Surrogate-model predictions for materials that may not exist (not first-principles results).

Compound  Space group  Method  Electron Frohlich coupling
Fr₂NaGaF₆  R3̄m  ML-DFT-r2SCAN  4